Machine-learning estimates, not calculations

Crystal; Method; Remark; Result
orthorhombic LaAsTe(100) deposited on orthorhombic KCuO2(010); ML-estimated r2SCAN+rVV10; -; work of separation per unit area 1.3 J m-2
TiAl3-type NbGa3(001) deposited on tetragonal BiOI(001); ML-estimated r2SCAN+rVV10; this method failed a lab check: work of separation; work of separation per unit area 0.4 J m-2
P63/mmc LiNbO2(0001) on Pnma TlAgTe(001); ML-estimated r2SCAN+rVV10; -; work of separation per unit area 0.6 J m-2
CsCl-type TiRe(110) deposited on cubic AuZn(110); ML-estimated r2SCAN+rVV10; -; work of separation per unit area 4.3 J m-2
A15 W(110) deposited on hexagonal Ti(0001); ML-estimated r2SCAN+rVV10; -; work of separation per unit area 5.6 J m-2
B1 HoS(100) deposited on GdFeO3-type SrRuO3(100); ML-estimated r2SCAN+rVV10; -; work of separation per unit area 2.5 J m-2
Pmmn Ag3Sn(001) on Pmn21 Cu2ZnSiS4(110); ML-estimated r2SCAN+rVV10; this method failed a lab check: work of separation; work of separation per unit area 0.5 J m-2
B1 ErAs(100) deposited on hexagonal AuSn(10-11); ML-estimated r2SCAN+rVV10; -; work of separation per unit area 1.3 J m-2
R-3m NiBr2(0001) on P63mc GaN(0001)B; ML-estimated r2SCAN+rVV10; -; work of separation per unit area 0.5 J m-2
ZnO(10−10) covered by Cd(0001); ML-estimated r2SCAN+rVV10; this method failed a lab check: a work of adhesion's change between two substrates; interface separation energy 0.9 J m-2
cubic SrHg(111) deposited on hexagonal Pt2Si3(0001); ML-estimated r2SCAN+rVV10; -; work of separation per unit area 1.7 J m-2
face-centered cubic Au(110) deposited on hexagonal MnTe(0001); ML-estimated r2SCAN+rVV10; this method failed a lab check: work of separation; work of separation per unit area 1.3 J m-2
tetragonal Nb5Te4(100) deposited on hexagonal MoN(11-20); ML-estimated r2SCAN+rVV10; -; work of separation per unit area 1.7 J m-2
R-3m Bi(0001) on Pm-3m YAg(110); ML-estimated r2SCAN+rVV10; -; work of separation per unit area 1.4 J m-2
NaCl-type InTe(100) deposited on cubic LaMg2(100); ML-estimated r2SCAN+rVV10; -; work of separation per unit area 2.1 J m-2
cubic YMg(111) deposited on body-centered cubic W(111); ML-estimated r2SCAN+rVV10; -; work of separation per unit area 3.5 J m-2
rhombohedral Bi(01-12) deposited on α-Co2Si(100); ML-estimated r2SCAN+rVV10; -; work of separation per unit area 2.6 J m-2
orthorhombic BaZnOS(010) deposited on orthorhombic Sb2Se3(100); ML-estimated r2SCAN+rVV10; -; work of separation per unit area 0.3 J m-2
TaN-terminated Ta2N(10−11) covered by Al(001); ML-estimated r2SCAN+rVV10; this method has passed no lab check, and failed one on pairs that react; interface separation energy 2.4 J m-2
TiAl3-type NbGa3(001) deposited on cubic TiRu(100); ML-estimated r2SCAN+rVV10; -; work of separation per unit area 4 J m-2
AlB2-type ThNi2(10-10) deposited on Cu3Au-type NbIr3(100); ML-estimated r2SCAN+rVV10; -; work of separation per unit area 5.7 J m-2
P6422 TaSi2(10-11) on P63/mmc Dy(0001); ML-estimated r2SCAN+rVV10; -; work of separation per unit area 3.2 J m-2
face-centered cubic Rh(100) deposited on orthorhombic Li2PdO2(011); ML-estimated r2SCAN+rVV10; this method failed a lab check: work of separation; work of separation per unit area 1.3 J m-2
tetragonal MoSi2(001) deposited on monoclinic HfSe3(001); ML-estimated r2SCAN+rVV10; this method failed a lab check: work of separation; work of separation per unit area 0.9 J m-2